Rough figures, taken from calculations and perturbed at random

approximate HSE06 predicts that a complex of Sn replacing a Hf atom and Sn substituting for Hf in monoclinic HfO2 (P21/c) has an energy released by the reaction Sn_Hf(0) + Sn_Hf(0) → Sn_Hf–Sn_Hf(0) of 0.07 eV.